| formula | functional | remark | result |
|---|---|---|---|
| YAl0.25Lu0.75O3/SrTiO3 on NaTa0.25Nb0.75O3(001) | an ML model of a dielectric-dependent hybrid with spin–orbit coupling | this method failed a lab check | valence band offset of YAl₀.₂₅Lu₀.₇₅O₃ with respect to SrTiO₃ 0.24 eV |
| β-Al₁.₂₅In₀.₅Ga₀.₂₅O₃/β-Al₀.₅Ga₁.₅O₃ heterostructure, pseudomorphic on β-Al₁.₂₅Ga₀.₇₅O₃(010) | an ML model of a dielectric-dependent hybrid with spin–orbit coupling | this method failed a lab check | valence band offset of β-Al₁.₂₅In₀.₅Ga₀.₂₅O₃ with respect to β-Al₀.₅Ga₁.₅O₃ -0.14 eV |
| La0.5Y0.5Al0.75Sc0.25O3/AgTaO3 on K0.5Ag0.5NbO3(001) | an ML model of a dielectric-dependent hybrid with spin–orbit coupling | this method failed a lab check | valence band offset of La₀.₅Y₀.₅Al₀.₇₅Sc₀.₂₅O₃ with respect to AgTaO₃ -0.70 eV |
| β-In₀.₂₅Ga₁.₇₅O₃/β-Al₁.₂₅Ga₀.₇₅O₃ heterostructure, pseudomorphic on β-In₀.₂₅Ga₁.₇₅O₃(010) | an ML model of a dielectric-dependent hybrid with spin–orbit coupling | this method failed a lab check | valence band offset of β-In₀.₂₅Ga₁.₇₅O₃ with respect to β-Al₁.₂₅Ga₀.₇₅O₃ 0.01 eV |
| Ba₀.₅Sr₀.₅ZrO₃/Ca₀.₅Pb₀.₅SnO₃ heterostructure, pseudomorphic on Sr₀.₅Pb₀.₅ZrO₃(001) | an ML model of a dielectric-dependent hybrid with spin–orbit coupling | this method failed a lab check | valence band offset of Ba₀.₅Sr₀.₅ZrO₃ with respect to Ca₀.₅Pb₀.₅SnO₃ -1.00 eV |
| SrSnO₃/PbHfO₃ heterostructure, pseudomorphic on SrTiO₃(001) | an ML model of a dielectric-dependent hybrid with spin–orbit coupling | this method failed a lab check | valence band offset of SrSnO₃ with respect to PbHfO₃ -1.55 eV |
| NaTa0.75Nb0.25O3/La0.5Bi0.5InO3 on BaTiO3(001) | an ML model of a dielectric-dependent hybrid with spin–orbit coupling | this method failed a lab check | valence band offset of NaTa₀.₇₅Nb₀.₂₅O₃ with respect to La₀.₅Bi₀.₅InO₃ -0.70 eV |
| Sr₀.₅Pb₀.₅HfO₃/KTaO₃ heterostructure, pseudomorphic on SrHf₀.₂₅Ti₀.₇₅O₃(001) | an ML model of a dielectric-dependent hybrid with spin–orbit coupling | this method failed a lab check | valence band offset of Sr₀.₅Pb₀.₅HfO₃ with respect to KTaO₃ 1.08 eV |
| β-AlIn₀.₅Ga₀.₅O₃/β-Al₀.₂₅In₀.₅Ga₁.₂₅O₃ heterostructure, pseudomorphic on β-Al₀.₅In₀.₂₅Ga₁.₂₅O₃(010) | an ML model of a dielectric-dependent hybrid with spin–orbit coupling | this method failed a lab check | valence band offset of β-AlIn₀.₅Ga₀.₅O₃ with respect to β-Al₀.₂₅In₀.₅Ga₁.₂₅O₃ -0.19 eV |
| SrSnO₃/LaAl₀.₇₅In₀.₂₅O₃ heterostructure, pseudomorphic on KSbO₃(001) | an ML model of a dielectric-dependent hybrid with spin–orbit coupling | this method failed a lab check | valence band offset of SrSnO₃ with respect to LaAl₀.₇₅In₀.₂₅O₃ -0.67 eV |
| LaAlO3/LaScO3 on AgNbO3(001) | an ML model of a dielectric-dependent hybrid with spin–orbit coupling | this method failed a lab check | valence band offset of LaAlO₃ with respect to LaScO₃ 0.04 eV |
| K₀.₅Na₀.₅TaO₃/BaZr₀.₅Sn₀.₅O₃ heterostructure, pseudomorphic on BiYO₃(001) | an ML model of a dielectric-dependent hybrid with spin–orbit coupling | this method failed a lab check | valence band offset of K₀.₅Na₀.₅TaO₃ with respect to BaZr₀.₅Sn₀.₅O₃ 0.50 eV |
| β-Al1.25In0.25Ga0.5O3/β-Al0.5Ga1.5O3 on β-Al1.5In0.5O3(001) | an ML model of a dielectric-dependent hybrid with spin–orbit coupling | this method failed a lab check | valence band offset of β-Al₁.₂₅In₀.₂₅Ga₀.₅O₃ with respect to β-Al₀.₅Ga₁.₅O₃ -0.25 eV |
| PbTiO₃/Sr₀.₅Pb₀.₅SnO₃ heterostructure, pseudomorphic on LSAT(001) | an ML model of a dielectric-dependent hybrid with spin–orbit coupling | this method failed a lab check | valence band offset of PbTiO₃ with respect to Sr₀.₅Pb₀.₅SnO₃ 0.58 eV |
| PbTi₀.₂₅Ge₀.₇₅O₃/SrTiO₃ heterostructure, pseudomorphic on PrScO₃(001) | an ML model of a dielectric-dependent hybrid with spin–orbit coupling | this method failed a lab check | valence band offset of PbTi₀.₂₅Ge₀.₇₅O₃ with respect to SrTiO₃ 0.54 eV |
| LaGa0.5Sc0.5O3/PbHf0.5Ti0.5O3 on PrScO3(001) | an ML model of a dielectric-dependent hybrid with spin–orbit coupling | this method failed a lab check | valence band offset of LaGa₀.₅Sc₀.₅O₃ with respect to PbHf₀.₅Ti₀.₅O₃ -1.01 eV |
| BaHf₀.₇₅Ti₀.₂₅O₃/KNb₀.₇₅Sb₀.₂₅O₃ heterostructure, pseudomorphic on SrSnO₃(001) | an ML model of a dielectric-dependent hybrid with spin–orbit coupling | this method failed a lab check | valence band offset of BaHf₀.₇₅Ti₀.₂₅O₃ with respect to KNb₀.₇₅Sb₀.₂₅O₃ -0.13 eV |
| PbSnO₃/K₀.₅Na₀.₅Ta₀.₅Nb₀.₅O₃ heterostructure, pseudomorphic on NaNbO₃(001) | an ML model of a dielectric-dependent hybrid with spin–orbit coupling | this method failed a lab check | valence band offset of PbSnO₃ with respect to K₀.₅Na₀.₅Ta₀.₅Nb₀.₅O₃ 0.73 eV |
| β-Al₀.₇₅In₀.₅Ga₀.₇₅O₃/β-Al₁.₂₅Ga₀.₇₅O₃ heterostructure, pseudomorphic on β-AlIn₀.₅Ga₀.₅O₃(001) | an ML model of a dielectric-dependent hybrid with spin–orbit coupling | this method failed a lab check | valence band offset of β-Al₀.₇₅In₀.₅Ga₀.₇₅O₃ with respect to β-Al₁.₂₅Ga₀.₇₅O₃ 0.25 eV |
| Sr₀.₅Pb₀.₅ZrO₃/LaSc₀.₅Lu₀.₅O₃ heterostructure, pseudomorphic on Sr₀.₅Pb₀.₅ZrO₃(001) | an ML model of a dielectric-dependent hybrid with spin–orbit coupling | this method failed a lab check | valence band offset of Sr₀.₅Pb₀.₅ZrO₃ with respect to LaSc₀.₅Lu₀.₅O₃ 0.50 eV |
| Sr₀.₅Pb₀.₅SnO₃/PbHf₀.₂₅Ti₀.₇₅O₃ heterostructure, pseudomorphic on PbHfO₃(001) | an ML model of a dielectric-dependent hybrid with spin–orbit coupling | this method failed a lab check | valence band offset of Sr₀.₅Pb₀.₅SnO₃ with respect to PbHf₀.₂₅Ti₀.₇₅O₃ -0.47 eV |
| SrHfO₃/BaSnO₃ heterostructure, pseudomorphic on BaHf₀.₂₅Ti₀.₇₅O₃(001) | an ML model of a dielectric-dependent hybrid with spin–orbit coupling | this method failed a lab check | valence band offset of SrHfO₃ with respect to BaSnO₃ 0.13 eV |
| SrHf₀.₂₅Ti₀.₇₅O₃/Na₀.₅Ag₀.₅SbO₃ heterostructure, pseudomorphic on LaInO₃(001) | an ML model of a dielectric-dependent hybrid with spin–orbit coupling | this method failed a lab check | valence band offset of SrHf₀.₂₅Ti₀.₇₅O₃ with respect to Na₀.₅Ag₀.₅SbO₃ -0.36 eV |
| KTa₀.₅Nb₀.₅O₃/PbZrO₃ heterostructure, pseudomorphic on NdScO₃(001) | an ML model of a dielectric-dependent hybrid with spin–orbit coupling | this method failed a lab check | valence band offset of KTa₀.₅Nb₀.₅O₃ with respect to PbZrO₃ -0.82 eV |